- LaYRh2Ge4 (space group Amm2): ML-r²SCAN modulus of rigidity 37.2 GPa
- monoclinic Ag₃ZrSi (space group P2₁/m): ML-r²SCAN modulus of rigidity 38.6 GPa